Estimates from a network trained on simulations for known or invented materials:

ML-r2SCAN+rVV10 shifted to the HSE06 gap predicts that FeLiPo2 (I-42d) has an estimated absorption edge offset above E_g of 0.291 eV.
ML-r2SCAN+U shifted to the HSE06 gap predicts that Tl2MgC2O6 (C2/m) has an estimated absorption edge offset above E_g of 0.382 eV.
ML-r2SCAN+rVV10 shifted to the HSE06 gap predicts that In2HgTe2Se2 (P1) has an estimated absorption edge offset above E_g of 0.097 eV.
ML-r2SCAN shifted to the HSE06 gap predicts that AgSbBr2F10 (R3m) has an estimated absorption edge offset above E_g of 0.082 eV.
ML-r2SCAN+rVV10 shifted to the HSE06 gap predicts that Rb3ScAc2S6 (rubidium scandium actinium sulfide) (C2/m) has an estimated absorption edge offset above E_g of 0.278 eV.
ML-r2SCAN shifted to the HSE06 gap predicts that Sr2MgBN3 (P4/mmm) has an estimated absorption edge offset above E_g of 0.562 eV.
ML-r2SCAN shifted to the HSE06 gap predicts that PaAsO5 (C2/c) has an estimated absorption edge offset above E_g of 0.349 eV.
ML-r2SCAN+rVV10 shifted to the HSE06 gap predicts that BeLi2SiS4 (P2) has an estimated absorption edge offset above E_g of 0.638 eV.
ML-r2SCAN+U shifted to the HSE06 gap predicts that Fe2Rb3P2HO10 (Cmmm) has an estimated absorption edge offset above E_g of 0.097 eV.
ML-r2SCAN shifted to the HSE06 gap predicts that MoCsSbO6 (Ima2) has an estimated absorption edge offset above E_g of 0.163 eV.
ML-r2SCAN+rVV10 shifted to the HSE06 gap gives CaLaCuSe3 (calcium lanthanum copper selenide) (P21/m) an estimated absorption edge offset above E_g of 0.742 eV.
ML-r2SCAN+rVV10 shifted to the HSE06 gap predicts that Cs2MgPaSe4 (cesium magnesium protactinium selenide) (P21) has an estimated absorption edge offset above E_g of 0.189 eV.
ML-r2SCAN+U shifted to the HSE06 gap predicts that NiSc2O4 (nickel scandium oxide) (R-3m) has an estimated absorption edge offset above E_g of 0.269 eV.
ML-r2SCAN+rVV10 shifted to the HSE06 gap predicts that Rb2MgSnSe4 (Pmm2) has an estimated absorption edge offset above E_g of 0.140 eV.
ML-r2SCAN+rVV10 shifted to the HSE06 gap gives C14H10N2NiNb4Se4 (P-1) an estimated absorption edge offset above E_g of 0.117 eV.
ML-r2SCAN+U shifted to the HSE06 gap gives SrCoAs2O8 (C2/m) an estimated absorption edge offset above E_g of 0.172 eV.
ML-r2SCAN+rVV10 shifted to the HSE06 gap predicts that MoPuKH2Se4Cl9 (Cc) has an estimated absorption edge offset above E_g of 0.057 eV.
ML-r2SCAN shifted to the HSE06 gap gives intermetallic Na6ZnSn2 (C2/m) an estimated absorption edge offset above E_g of 0.460 eV.
ML-r2SCAN+rVV10 shifted to the HSE06 gap gives Ba3Sr4CaSb4S2 (P1) an estimated absorption edge offset above E_g of 0.186 eV.
ML-r2SCAN shifted to the HSE06 gap gives CdBe(SeCN)4 (I-4) an estimated absorption edge offset above E_g of 0.111 eV.
ML-r2SCAN+rVV10 shifted to the HSE06 gap gives N12H24AgI3O6 (C2/m) an estimated absorption edge offset above E_g of 0.211 eV.
ML-r2SCAN+U shifted to the HSE06 gap predicts that Ba9Mg3La4Ga8O30 (P1) has an estimated absorption edge offset above E_g of 0.193 eV.
ML-r2SCAN shifted to the HSE06 gap gives LaIn2O4F (P4/mmm) an estimated absorption edge offset above E_g of 0.685 eV.
ML-r2SCAN shifted to the HSE06 gap with spin–orbit coupling predicts that CrPF6 (Fm-3m) has an estimated absorption edge offset above E_g of 0.324 eV.